# Properties predicted by machine learning for real and hypothetical materials

When amorphous Al<sub>24.2</sub>Zr<sub>9.8</sub>Sr<sub>5.1</sub>O<sub>60.9</sub> is calculated with ML-r2SCAN with HSE06's shift (remark: a learned potential made the glass; this method failed a lab check), the estimated Tauc gap is 5.58 eV.

When a neutral Al vacancy in NbAuAl (P63/mmc) (Al-rich) is calculated with ML-r²SCAN, the defect formation energy is 2.08 eV.